# Output of a DFT surrogate (not first-principles results)

ML-r2SCAN meta-GGA gives a-SiO<sub>2</sub>/a-HfO<sub>2</sub> (oxide layer: 75% Cs + 25% Mg) (remark: a learned potential made the glass; this method failed a lab check; the HfO2 is largely crystalline) a threshold shift of -1.871 V.
ML-r2SCAN meta-GGA gives the (100) face of ordered CaIn<sub>4.5</sub>Ga<sub>0.5</sub> [P4/mmm, tetragonal] a work function of 3.82 eV.
ML-r2SCAN+rVV10 predicts that the rock-salt LiF(100)/As<sub>4</sub>O<sub>7</sub>(010) [P-1] interface (remark: this method failed a lab check) has a work of separation of 0.22 J/m².
ML-r2SCAN+rVV10 with HSE06 band edges gives the As(01-12)/1L GeS junction (remark: this method failed a lab check) an electron barrier of 1.30 eV.
ML-r2SCAN+rVV10 gives amorphous tellurium zinc zirconium indium oxide (Zn/(Te+Zn+Zr+In) = 0.35, Zr/(Te+Zn+Zr+In) = 0.11, In/(Te+Zn+Zr+In) = 0.07) (remark: a learned potential made the glass) a formation energy of -1.64 eV/atom.
an ML model of the study of adsorption in HSE06 (starting from r2SCAN's structures) predicts that the (11-20) face of Al<sub>3</sub>Pt<sub>4</sub>Zn [R-3m, rhombohedral] has an adsorption energy of O by HSE06 of -0.11 eV.
ML-r2SCAN meta-GGA gives the (001) surface of Ca3RuCu2 [I41/amd] a surface energy of 0.58 J/m².
ML-r2SCAN meta-GGA predicts that Sc<sub>3</sub>Rh<sub>2</sub>Ga [P4/mmm, tetragonal] (remark: without LO-TO splitting) has a highest zone-center phonon of 263 cm⁻¹.
ML-HSE06 + SOC gives InAs0.375P0.625/InAs0.4375P0.5625 on Zn0.5Cd0.5Te(001) (remark: this method failed a lab check) an electron barrier from the first layer into the second of -0.02 eV.
ML-HSE06 + SOC gives the AlAsSb (50% Sb)–InAlAs (56.25% In) heterointerface grown on InP(001) (remark: this method failed a lab check) an electron barrier from the first layer into the second of -0.47 eV.
ML-r2SCAN+rVV10 predicts that the fcc Cu(100)/B<sub>27</sub>-TiB(001) interface (remark: this method failed a lab check) has a work of separation of 3.65 J/m².
ML-r2SCAN meta-GGA gives Ni<sub>2</sub>Ir<sub>3</sub>Au<sub>4</sub> [I4/mmm, tetragonal] a formation energy of 0.09 eV per atom.